# Neural-network predictions for possibly hypothetical materials

## orthorhombic HfPd₂Ga₂ (space group Pmmn), neutral vacant Ga site, Ga-rich conditions
ML-r²SCAN results
defect formation energy: 1.7 eV

## orthorhombic ordered TiGe₀.₅Si₁.₅ (space group C222₁)
ML-r²SCAN results
average linear thermal expansivity at T = 300 K: 10 ×10⁻⁶ K⁻¹

## CuSeO4·H2O (space group P-1)
ML-PBEsol+U results
optical permittivity ε_opt: 3.5

## TaC(100)/1L SnO contact
ML-r²SCAN+rVV10 results
unrelaxed W_sep: 0.7 J m-2